Properties predicted by machine learning for real and hypothetical materials (not calculations):

1L-GaSe/V(110); ML-r²SCAN+rVV10 with HSE06 band edges (remark: this method failed a lab check); n-type Schottky barrier: 1.46 eV
interface of Hg0.25Zn0.6875Cd0.0625S0.5Se0.5 with In0.1875Al0.6875Ga0.125As0.5625Sb0.4375 on In0.4375Al0.5625As(001); ML-HSE06 + spin-orbit coupling (remark: this method failed a lab check); VBM of the first layer relative to the second layer: -0.97 eV
tetragonal LiZn4As3 (P4/mmm, no. 123); ML-r2SCAN meta-GGA; shear modulus of elasticity: 27.2 GPa
orthorhombic SiNi8Sn2GeSb2 (Cmcm, no. 63); ML-r2SCAN meta-GGA; ρ(300 K): 16.3 μΩ cm